SrRuIrSi2 (I-4m2) by ML-r2SCAN → energy of formation -0.9 eV/atom
WN7 (P-6m2) by ML-r2SCAN → phonon-limited resistivity at 300 K 57 μΩ cm
Im-3m Nb(111) on Fddd Sc2Te3(001) by ML-r2SCAN+rVV10 with HSE06 band edges (remark: this method failed a lab check) → electron barrier 0.1 eV
NbCu2 (I41/amd) by ML-r2SCAN → shear modulus 59 GPa